Machine-learning estimates, not calculations

{"compound": "monoclinic HfO2", "space_group": "P21/c", "system": "Mg on Hf's site next to Na on Hf's site", "method": "ML-estimated HSE06 hybrid DFT", "remark": "shallow levels aren't counted", "trap level Et − Ev (3-/-) [eV]": 1.64}
{"compound": "HZO", "space_group": "#7", "system": "Zn_{Hf}-F_{O} pair, ordered alloy structure", "method": "ML-predicted HSE06 hybrid DFT", "remark": "shallow levels aren't counted", "trap level Et − Ev (-/0) [eV]": 0.96}
{"compound": "4H-silicon carbide", "system": "S_{C}-Pt_{Si} pair", "method": "ML-HSE06 hybrid DFT", "remark": "shallow levels aren't counted", "trap level Et − Ev (+/2+) [eV]": 0.44}
{"compound": "beta-Ga2O3", "space_group": "C2/m", "system": "Sn on Ga's site next to W on Ga's site", "method": "ML-estimated HSE06 hybrid DFT", "remark": "shallow levels aren't counted", "trap level Et − Ev (3+/4+) [eV]": 1.47}